Learned estimates of DFT results (not calculations).

1. Ca3MgO4 (P4/mmm), V on Ca's site: ML-r²SCAN with HSE06 band edges (remark: further charges may be stable) donor level (+/0) above Ev 3.64 eV